A (103)-oriented surface of RbBa2PaO5 (space group Immm) was studied in ML-DFT-r2SCAN, where its E_vac − E_VBM equals 3.53 eV. Within ML-DFT-r2SCAN, a (331)-oriented surface of Hf2CoIr (space group Fm-3m) is found to have a work function φ of 3.86 eV. Within ML-r²SCAN with hybrid band edges, Ga0.9Hf0.1O1.33N0.15 deposited on Ge7Sn (remark: a learned potential made the glass; this method failed a lab check) is found to have a conduction band offset (CBO, Ga0.9Hf0.1O1.33N0.15 relative to Ge7Sn) of 0.98 eV. Within an ML model of a dielectric-dependent hybrid + spin-orbit coupling, the interface of SrSnO3 with Sr0.5Ca0.5Sn0.75Ge0.25O3, strained to BaHf0.25Ti0.75O3 (001) (remark: this method failed a lab check) is found to have a valence band discontinuity ΔEv (positive if higher in SrSnO3) of -0.17 eV. amorphous Si82Hf18 oxynitride with 48% N was studied in ML-r²SCAN+rVV10 (remark: a learned potential made the glass), where its density equals 4.03 g/cm^3. A (001)-oriented surface of BaMgDy4O8 (space group Pmc2_1) was studied in ML-DFT-r2SCAN, where its specific surface energy equals 1.12 J/m². Within ML-DFT-HSE06, YbCoC2 (space group Amm2) is found to have an estimated bandgap energy of 0.00 eV. amorphous silicon lanthanum oxide (La/(Si+La) = 0.22) was studied in an ML model of a learned potential, where its density equals 3.13 g/cm^3. The (001) surface of InAsO4 (space group I41/a) was studied in ML-DFT-PBEsol, where its E_vac − E_VBM equals 8.10 eV. Within ML-r²SCAN+rVV10, a-YBiLaTiOx (Y:Bi:La:Ti = 41:38:11:10) (remark: a learned potential made the glass) is found to have a density of 6.65 g/cm^3. Y4AuPt3 (space group Pmm2) was studied in ML-DFT-r2SCAN, where its free-carrier plasma frequency equals 4.27 eV. Within ML-DFT-PBEsol, ZrAsS (space group P4/nmm) is found to have a ρ(300 K) of 26.0 μΩ cm. Within ML-DFT-r2SCAN, Zr9Ti24Mo2Ir (space group R3m) is found to have an incompressibility of 115 GPa. Within ML-r²SCAN+rVV10, SrTh3RuS3 (space group P4/mmm) is found to have a modulus of rigidity (G) of 42.1 GPa. Within ML-DFT-r2SCAN, a (110)-oriented surface of TlIn2Se4 (space group Fd-3m) is found to have a work function φ of 5.16 eV. Within ML-DFT-PBEsol, Hf3Ta10Si2N7 (space group Pmm2) is found to have a formation energy from the elements of -1.15 eV/atom. Within ML-r²SCAN+rVV10 with HSE06 band edges, monolayer MoSi2N4 supported on Ag(100) (remark: this method failed a lab check) is found to have an electron barrier height of 0.09 eV. the interface of K0.5Ag0.5NbO3 with KTa0.25Nb0.75O3, strained to SrHf0.25Ti0.75O3 (001) was studied in an ML model of a dielectric-dependent hybrid + spin-orbit coupling (remark: this method failed a lab check), where its valence band discontinuity ΔEv (positive if higher in K0.5Ag0.5NbO3) equals 0.40 eV. amorphous Zn48In36W16 oxide was studied in ML-DFT-r2SCAN (remark: a learned potential made the glass), where its static dielectric constant equals 16.1. Within ML-r²SCAN+rVV10 with HSE06 band edges, the rhombohedral RbNdS2(10-14)/orthorhombic Cu2CdGeS4(010) heterointerface (remark: 4f levels left out) is found to have a valence band discontinuity ΔEv (positive if higher in RbNdS2) of -0.32 eV. Within ML-r²SCAN+rVV10 with HSE06 band edges, monolayer GeS supported on CuZn(110) (remark: this method failed a lab check) is found to have an electron barrier height of 1.07 eV. Within ML-r²SCAN on a learned potential's paths, Sn vacancy (V_Sn) diffusion in ZrSn (space group Pnma) (path: the easiest) is found to have a migration barrier of 0.61 eV. Within ML-DFT-r2SCAN, the interface between LaRu2 and AlGaN2(0001) is found to have an interfacial energy γ of 0.39 J/m². monoclinic TaTe2(20-1) on top of α-CaF2(110) was studied in ML-r²SCAN+rVV10 with HSE06 band edges (remark: this method failed a lab check), where its electron barrier height equals 5.39 eV.